Estimates, from a fitted model

For each compound: ML-estimated lattice constant a [Å]; ML-estimated Young's modulus [GPa]
trigonal Sr2InIrO6 [P-3m1], 5.678, 130
rhombohedral ScH4C4O6 [R-3], 10.72, 30.4
Ag2NiS4Sn [I-42m], 5.691, 45.7
H0.72Na0.03CoO2 [P63/mmc], 3.983, 158
cubic Er4CdAu [F-43m], 11.73, 78
La3GeBr3 [I4132], 11.30, 53
cubic RbLi2As [Fm-3m], 5.081, 32.8
tetragonal CaBi(CoO3)2 [P4/mmm], 4.326, 169
cubic IrIn [Fm-3m], 3.461, 134
tetragonal Rb2K2TeS5 [P42/mnm], 9.32, 23.4
cubic AsH6AuC4N2F6 [Pa-3], 10.10, 14.0
cubic Ca3Ta0.03Si3Sb1.97O12 [Ia-3d], 12.09, 125
TaFe(PbS3)2 [R3m], 6.50, 59
tetragonal SbMg5Al [P4/mmm], 5.330, 58
hexagonal Sm3TeCl3O6 [P63/m], 9.39, 108
InPd2 [P63/mmc], 4.696, 113